Properties predicted by machine learning for possibly hypothetical materials (not calculations)

With ML-r²SCAN+rVV10, we obtain for a SnTe(110)/InGaN<sub>2</sub>(100) [wurtzite (11-20)] junction (remark: this method failed a lab check) a work of separation of 1.16 J/m^2.
Calculations on ZrTi<sub>2</sub>Si (space group P4/mmm, tetragonal) with ML-DFT-r2SCAN yield a Drude plasma energy ħΩ_p of 3.18 eV.
With an ML model of the study of a defect (r²SCAN, against HSE06's band edges), we obtain for a cobalt-on-indium substitution (CoIn) in indium phosphide (space group F-43m, cubic) (remark: further charges may be stable) a defect formation enthalpy at mid-gap E<sub>F</sub> under the growth conditions most favourable to the defect of 1.68 eV.
Calculations on a pair of Si_K and K_Si antisite defects in K<sub>3</sub>AuSi<sub>4</sub> (space group Pmmn, orthorhombic) (charge: 0) with ML-DFT-r2SCAN yield an energy required to interchange two atoms on nearby lattice sites of 3.26 eV.
With ML-r²SCAN+rVV10, we obtain for the BaTm<sub>2</sub>S<sub>2</sub>Se<sub>2</sub> (310) surface (space group P4/mbm, tetragonal) (remark: 4f levels left out) a valence band maximum below the vacuum level of 5.17 eV.
Calculations on amorphous Ge<sub>13</sub>Si<sub>20</sub>Te<sub>67</sub> with ML-r²SCAN+rVV10 (remark: a learned potential made the glass) yield a formation energy per atom (E<sub>form</sub>) of 0.05 eV/atom.
With ML-r²SCAN+rVV10 with HSE06 band edges, we obtain for a TiN(100) contact to 1L-h-BN (remark: this method failed a lab check) a Schottky barrier height for electrons of 1.30 eV.
With ML-r²SCAN+rVV10, we obtain for C26H18Se4 (space group P-1) an electron effective mass of 2.57 m_0.
With ML-DFT-HSE06, we obtain for CuAu2PS4 (space group P1) an electronic part of the relative permittivity (ε<sub>el</sub>) of 7.16.
Calculations on Tb<sub>5</sub>Zn<sub>4</sub> (space group P-31m, trigonal) with ML-DFT-PBEsol yield a modulus of elasticity in shear of 28.7 GPa.
Calculations on Ni9Ir2Zn (space group P-3m1) with ML-DFT-r2SCAN yield a modulus of elasticity in shear of 102 GPa.
With ML-r²SCAN with HSE06's shift, we obtain for amorphous Ca<sub>0.39</sub>Si<sub>0.36</sub>Zr<sub>0.25</sub>O<sub>1.61</sub> (remark: a learned potential made the glass; this method failed a lab check) a predicted Tauc band gap of 5.68 eV.
Calculations on interstitial N in Zn2TeSe (space group R3m) (in the growth that favours it most) with ML-r²SCAN+rVV10 with HSE06 band edges (remark: further charges may be stable) yield a formation energy ΔE<sub>f</sub> with the Fermi level at the center of the bandgap of 3.31 eV.
With ML-DFT-r2SCAN, we obtain for Au<sub>4</sub>Sn<sub>7</sub>Ga (space group P-3m1, trigonal) a Drude plasma energy ħΩ_p of 5.97 eV.
With ML-r²SCAN with HSE06 band edges, we obtain for an iron-on-silicon substitution (FeSi) in Bi<sub>2</sub>Si<sub>2</sub>O<sub>7</sub> (space group C2/m, monoclinic) (in the growth regime where the defect forms most readily) (remark: further charges may be stable) a formation energy ΔE<sub>f</sub> with the Fermi level at the center of the bandgap of 0.19 eV.
Calculations on amorphous Ge<sub>24</sub>Se<sub>64</sub>Sn<sub>12</sub> with ML-r²SCAN+rVV10 (remark: a learned potential made the glass) yield an elastic modulus (E) of 18.6 GPa.
With ML-r²SCAN+rVV10, we obtain for the zinc selenide (100) surface (space group F-43m, cubic) an E<sub>surf</sub> of 0.75 J/m^2.
With ML-DFT-r2SCAN, we obtain for Ag<sub>3</sub>Ga<sub>2</sub> (space group P-3m1, trigonal) a modulus of elasticity in shear of 19.9 GPa.
With ML-r²SCAN on a learned potential's paths, we obtain for hafnium interstitial migration in HfV<sub>2</sub>C<sub>2</sub> (space group R-3m, rhombohedral) (path: the easiest) a diffusion barrier of 1.64 eV.
Calculations on amorphous Ge41Sb3Te56 with ML-DFT-HSE06 (remark: a learned potential made the glass) yield a predicted E<sub>gap</sub> (excl. tail states) of 1.19 eV.
With ML-DFT-r2SCAN, we obtain for a-HfSiO<sub>4</sub> with a Ni<sub>3</sub>Ir metal gate (remark: a learned potential made the glass; this method failed a lab check) a gate electrode EWF of 4.61 eV.
Calculations on wadeite-type Rb<sub>2</sub>HfSi<sub>3</sub>O<sub>9</sub> with ML-DFT-r2SCAN yield an effective mass of holes of 3.8 m_0.
Calculations on potassium metavanadate (space group C2/c, monoclinic) with ML-DFT-r2SCAN yield an electronic part of the relative permittivity (ε<sub>el</sub>) of 2.90.
Calculations on La<sub>2</sub>IrZn<sub>3</sub>Ge<sub>4</sub> (space group P-4m2, tetragonal) with ML-DFT-r2SCAN yield a Drude plasma energy ħΩ_p of 3.86 eV.
Calculations on magnesium on the titanium site (MgTi) in CaMgO(TiO<sub>3</sub>) (space group Ccc2, orthorhombic) with ML-DFT-HSE06 (remark: further charges may be stable) yield a (0/−) thermodynamic transition level above the valence band edge of 0.93 eV.
Calculations on a vacancy on the oxygen sublattice (VO) in SrCaMgO<sub>3</sub> (space group Cmc2<sub>1</sub>, orthorhombic) (in the growth regime where the defect forms most readily) with ML-r²SCAN with HSE06 band edges (remark: further charges may be stable) yield a formation energy ΔE<sub>f</sub> with the Fermi level at the center of the bandgap of 0.01 eV.
Calculations on the RbHf<sub>7</sub>N<sub>8</sub> (01-11) surface (space group P-3m1, trigonal) with ML-DFT-r2SCAN yield an E<sub>surf</sub> of 1.34 J/m^2.
With ML-r²SCAN+rVV10, we obtain for NaCu<sub>2</sub>AgO<sub>2</sub> (space group Cmcm, orthorhombic) an effective mass of holes of 1.19 m_0.
With ML-HSE06 with spin–orbit coupling, we obtain for the Hg<sub>0.5</sub>Zn<sub>0.5</sub>S<sub>0.625</sub>Te<sub>0.375</sub>/In<sub>0.3125</sub>Al<sub>0.25</sub>Ga<sub>0.4375</sub>As heterojunction grown on GaAs(001) (remark: this method failed a lab check) a conduction-band edge of In<sub>0.3125</sub>Al<sub>0.25</sub>Ga<sub>0.4375</sub>As above that of Hg<sub>0.5</sub>Zn<sub>0.5</sub>S<sub>0.625</sub>Te<sub>0.375</sub> of 0.62 eV.
Calculations on Co and Mg on each other's sites in Mg2Co (space group P-62c) (charge: 0) with ML-DFT-r2SCAN yield an energy required to interchange two atoms on nearby lattice sites of 0.84 eV.
Calculations on MgAl<sub>2</sub>Si<sub>10</sub>O<sub>24</sub> (space group P1, triclinic) with ML-DFT-r2SCAN yield a modulus of elasticity in shear of 27.0 GPa.
With ML-r²SCAN+U, we obtain for the (01-1) surface of SrZnGe(PO4)2 (space group P-1) a valence band maximum below the vacuum level of 6.77 eV.